# Neural-network predictions for real and hypothetical materials

Calculations on amorphous Hf45Nb29Zr13Y13 oxide with ML-r2SCAN+rVV10 (remark: a learned potential made the glass) yield a formation energy of -3.48 eV/atom.
With ML-r2SCAN+rVV10, we obtain for a-Ag0.07Te0.71S0.22 (remark: a learned potential made the glass) a formation energy of 0.11 eV/atom.
With ML-r2SCAN+rVV10, we obtain for a-Si–B–H (15 at.% Si, 49 at.% B and 36 at.% H, mass density 1.544 g cm⁻³) (remark: a learned potential made the glass) a formation energy of 0.08 eV/atom.
With ML-r2SCAN, we obtain for amorphous Fe53B33Zr14 (remark: a learned potential made the glass) a formation energy of -0.12 eV/atom.
Calculations on a-P0.68Si0.23Bi0.09O2.295 with ML-r2SCAN+rVV10 (remark: a learned potential made the glass) yield a formation energy of -2.33 eV/atom.
Calculations on a-Si0.57Na0.17Al0.16Zr0.1O1.665 with ML-r2SCAN+rVV10 (remark: a learned potential made the glass) yield a formation energy of -3.01 eV/atom.
Calculations on a-Na0.48Nb0.34Zr0.18O1.45 with ML-r2SCAN+rVV10 (remark: a learned potential made the glass) yield a formation energy of -2.80 eV/atom.
With ML-r2SCAN+rVV10, we obtain for amorphous Nb59Si33Te8 oxide (remark: a learned potential made the glass) a formation energy of -2.74 eV/atom.
With ML-r2SCAN+rVV10, we obtain for a-Ge0.55Te0.21S0.24 (remark: a learned potential made the glass) a formation energy of -0.02 eV/atom.
Calculations on a-Hf0.59Lu0.41O1.795 with ML-r2SCAN+rVV10 (remark: a learned potential made the glass) yield a formation energy of -3.76 eV/atom.
Calculations on amorphous Si77H13N10 at 2.060 g/cm³ with ML-r2SCAN+rVV10 (remark: a learned potential made the glass) yield a formation energy of 0.08 eV/atom.
Calculations on a-Si0.62Mg0.24W0.14O1.9 with ML-r2SCAN+rVV10 (remark: a learned potential made the glass) yield a formation energy of -2.81 eV/atom.
Calculations on amorphous Co0.69Mo0.31 alloy with ML-r2SCAN (remark: a learned potential made the glass) yield a formation energy of 0.23 eV/atom.
With ML-r2SCAN+rVV10, we obtain for a-Al0.63Ga0.37O1.5 (remark: a learned potential made the glass) a formation energy of -2.75 eV/atom.
Calculations on a-Si0.59Sn0.23In0.18O1.91 with ML-r2SCAN+rVV10 (remark: a learned potential made the glass) yield a formation energy of -2.43 eV/atom.
Calculations on a-As0.37Sb0.24Te0.39 with ML-r2SCAN+rVV10 (remark: a learned potential made the glass) yield a formation energy of 0.08 eV/atom.
Calculations on a-Zr0.28B0.42N0.3 (mass density 2.219 g cm⁻³) with ML-r2SCAN+rVV10 (remark: a learned potential made the glass) yield a formation energy of -1.01 eV/atom.
With ML-r2SCAN+rVV10, we obtain for a-Hf0.65Si0.26Mg0.09O1.91 (remark: a learned potential made the glass) a formation energy of -3.46 eV/atom.
With ML-r2SCAN+rVV10, we obtain for a-Nb0.78Ta0.12Ti0.1O2.45 (remark: a learned potential made the glass) a formation energy of -2.91 eV/atom.
Calculations on a-Sn0.63Ti0.23Ge0.14O2 with ML-r2SCAN+rVV10 (remark: a learned potential made the glass) yield a formation energy of -2.07 eV/atom.
Calculations on a-Ge0.14Sb0.31Te0.26Se0.29 with ML-r2SCAN+rVV10 (remark: a learned potential made the glass) yield a formation energy of -0.06 eV/atom.
With ML-r2SCAN+rVV10, we obtain for a-Sn0.1Ge0.48Te0.22S0.2 (remark: a learned potential made the glass) a formation energy of -0.05 eV/atom.
With ML-r2SCAN+rVV10, we obtain for a-Mg0.64La0.36O1.18 (remark: a learned potential made the glass) a formation energy of -3.16 eV/atom.
With ML-r2SCAN+rVV10, we obtain for a-Al0.22Ge0.19Sb0.59 (remark: a learned potential made the glass) a formation energy of -0.03 eV/atom.